Compound; Method; Remark; Hole barrier from the first layer into the second [eV]
β-Al0.75In0.25GaO3/β-Al1.5In0.25Ga0.25O3 on β-Ga2O3(001); an ML model of a dielectric-dependent hybrid+SOC; this method failed a lab check; 0.27